- Mg(0001) on top of TaSi₂(112̄1): ML-r²SCAN+rVV10 (remark: this method failed a lab check) contact angle 0 degrees